Approximate values: calculated results with some random noise added.

Approximate r2SCAN (VASP, relaxed) shift of the electron barrier for substitutional S on Si site 3 (4 Ti and 3 Si neighbors) in layer 1 of the a-Ti₀.₅₀Si₀.₅₀/Si interface (sample 26): 0.29 eV.
The approximate r2SCAN (VASP, relaxed) shift of the electron barrier for interstitial Sb in the amorphous film of an a-Ti₀.₅₀Ge₀.₅₀/Ge contact (site 1, 3 Ti and 5 Ge neighbors, sample 1) is -0.09 eV.
We consider the Ga_Si defect coordinated to 2 Ge and 2 Si at site 2 in plane 2 of Si₀.₅Ge₀.₅/a-Ni₀.₅₀(Si,Ge)0.50 junction sample 1, for which the approximate HSE06 + spin-orbit coupling shift of the electron barrier is 0.28 eV.
For the shift of the electron barrier of the gallium dopant replacing silicon at site 2 of atomic plane 3 (coordinated by 4 Si) at the interface between silicon and amorphous Ti₀.₅₀Si₀.₅₀, sample 1, approximate r2SCAN (Ansatz, unrelaxed) yields about 0.45 eV.
For substitutional Sn on Si site 1 (2 Ti and 5 Si neighbors) in layer 1 of the a-Ti₀.₆₂Si₀.₃₈/Si interface (sample 2), we find the approximate r2SCAN (VASP, relaxed, k points: 4, spin orbit: False) shift of the electron barrier to be about -0.2 eV.
Next is the boron dopant replacing silicon at site 1 of atomic plane 3 (coordinated by 4 Si) at the interface between silicon and amorphous Ti₀.₅₀Si₀.₅₀, sample 5, where approximate r2SCAN (Ansatz, on VASP's structure) puts the shift of the electron barrier at about 0.3 eV.
The approximate r2SCAN (VASP, relaxed) value of the shift of the electron barrier for the boron dopant replacing silicon at site 2 of atomic plane 5 (coordinated by 4 Si) at the interface between silicon and amorphous Ti₀.₅₀Si₀.₅₀, sample 1 is 0.88 eV.
Density functional theory with approximate HSE06 + spin-orbit coupling puts the shift of the electron barrier for the As-doped a-Ti₀.₆₂(Si,Ge)0.38/Si₀.₅Ge₀.₅ interface (sample 3, dopant on Si site 1 in layer 1, coordination 3 Ti + 2 Ge + 1 Si) at about -0.17 eV.
For the shift of the electron barrier of the gallium dopant replacing silicon at site 2 of atomic plane 3 (coordinated by 4 Si) at the interface between silicon and amorphous Ti₀.₅₀Si₀.₅₀, sample 1, approximate r2SCAN (Ansatz, on VASP's structure) yields 0.3 eV.
The approximate r2SCAN (VASP, unrelaxed) data give the shift of the electron barrier for substitutional Se on Si site 2 (2 Ti and 3 Si neighbors) in layer 1 of the a-Ti₀.₅₀Si₀.₅₀/Si interface (sample 13) as about -0.1 eV.
Approximate r2SCAN (Ansatz, on VASP's structure) shift of the electron barrier for the As impurity occupying Si site 7 in layer 2 of an amorphous Ti₀.₅₀Si₀.₅₀ contact to Si (2 Ti and 4 Si neighbors, wide sample 1): -0.12 eV.
For P for Si in plane 3 (site 1, with 4 Si as neighbours) at a contact of amorphous Pt0.50Si0.50 on Si, sample 2, the shift of the electron barrier at the approximate HSE06 + spin-orbit coupling level of theory is -0.7 eV.
[approximate HSE06 (Ansatz, unrelaxed)] The shift of the electron barrier for the P-doped a-Ti₀.₅₀Si₀.₅₀/Si contact (wide-cell sample 5, dopant on Si site 7 in plane 4, with 4 Si neighbors) is about -0.44 eV.
For reference, the approximate HSE06 + spin-orbit coupling shift of the electron barrier for the P-doped a-Ti₀.₅₀Si₀.₅₀/Si contact (wide-cell sample 3, dopant on Si site 3 in plane 5, with 4 Si neighbors) is -0.4 eV.
Question: For the boron dopant replacing silicon at site 4 of atomic plane 3 (coordinated by 4 Si) at the interface between silicon and amorphous Pt₀.₅₀Si₀.₅₀, sample 2, what is the shift of the electron barrier in approximate HSE06 + spin-orbit coupling? Answer: about 0.4 eV.
Going by approximate r2SCAN (VASP, relaxed, force limit: 0.01), the shift of the electron barrier for As for Si in plane 3 (site 3, with 4 Si as neighbours) at a contact of amorphous Co0.50Si0.50 on Si, sample 2 should be -0.51 eV.
At the approximate r2SCAN (VASP, relaxed, k points: 4, spin orbit: False) level, the shift of the electron barrier for the In_Si defect coordinated to 1 Ge and 3 Si at site 1 in plane 3 of Si₀.₅Ge₀.₅/a-Ni₀.₅₀(Si,Ge)0.50 junction sample 3 is about 0.2 eV.
Approximate r2SCAN (VASP, relaxed, k points: 4) | Se for Si in plane 2 (site 2, with 2 Ti and 3 Si as neighbours) at a contact of amorphous Ti0.50Si0.50 on Si, sample 14 | shift of the electron barrier | about 0.1 eV
